Machine-learning estimates, not calculations

* Al(111) on MoO3(100) (molybdite structure): ML-estimated r2SCAN+rVV10 (remark: this method failed a lab check: a work of adhesion's change between two substrates) separation work 2.31 J m-2
* C40 NbGe2(0001)/tetragonal MoO2(101) junction: ML-estimated r2SCAN+rVV10 ideal work of separation (W_sep) 2.12 J m-2